Estimates for ideal, clean interfaces

According to ML-estimated r2SCAN+rVV10, Fd-3m SrPd2(100) on P63/mmc WS2(0001) (remark: this method failed a lab check: work of separation) has a work of separation of 1.08 J/m².
According to ML-estimated r2SCAN+rVV10, Fd-3m MgSc2S4 (100) grown on F-43m BN (110) has a work of separation of 0.78 J/m².
According to ML-estimated r2SCAN+rVV10, TiAl (101)/fluorite-type BaF2 (110) (remark: this method failed a lab check: a work of adhesion's change between two substrates) has a work of separation of 0.63 J/m².
At the ML-estimated r2SCAN+rVV10 level, Fm-3m HoTe (100) grown on I4/mmm Ba2ZnN2 (001) (remark: this method failed a lab check: work of separation) shows a work of separation of 1.28 J/m².
According to ML-estimated r2SCAN+rVV10, Pm-3m LaMg (110) grown on Cmcm Al2TiO5 (010) (remark: this method failed a lab check: work of separation) has a work of separation of 1.55 J/m².
According to ML-estimated r2SCAN+rVV10, P63/mmc Ta2GaC(0001) on Pnma YFeO3(110) (remark: this method failed a lab check: work of separation) has a work of separation of 3.21 J/m².
At the ML-estimated r2SCAN+rVV10 level, Co (0001)/B-terminated aluminium diboride-type ScB2 (0001) (remark: this method has passed no lab check, and failed one on pairs that react) shows a work of separation of 5.38 J/m².
At the ML-estimated r2SCAN+rVV10 level, P-3m1 MgBr2 (0001) grown on P4/nmm BiOI (001) shows a work of separation of 0.16 J/m².
At the ML-estimated r2SCAN+rVV10 level, P-3m1 Zr5Te6 (10-11) grown on R-3m PdCoO2 (01-12) shows a work of separation of 1.53 J/m².
According to ML-estimated r2SCAN+rVV10, Fm-3m TiN (100) grown on P6_3/mmc MgMoN2 (10-10) (remark: this method failed a lab check: work of separation) has a work of separation of 1.67 J/m².
At the ML-estimated r2SCAN+rVV10 level, Pm-3m NbRh3(100) on Fm-3m Al(100) shows a work of separation of 5.99 J/m².
At the ML-estimated r2SCAN+rVV10 level, I-4 Zr3Te (100) grown on Fm-3m LiCl (100) (remark: this method failed a lab check: work of separation) shows a work of separation of 0.51 J/m².
At the ML-estimated r2SCAN+rVV10 level, C2/m CuAl (001) grown on F-43m TiCoSb (110) (remark: this method failed a lab check: work of separation) shows a work of separation of 2.53 J/m².
According to ML-estimated r2SCAN+rVV10, Cmcm ZrTe5 (021) grown on I-4 Ti3Ge (101) has a work of separation of 2.08 J/m².
According to ML-estimated r2SCAN+rVV10, Pm-3m ZrRh3 (111) grown on Pm-3m NbIr3 (110) has a work of separation of 4.86 J/m².
According to ML-estimated r2SCAN+rVV10, C2/c Cu6Sn5 (100) grown on Pnma Co2Si (001) has a work of separation of 2.79 J/m².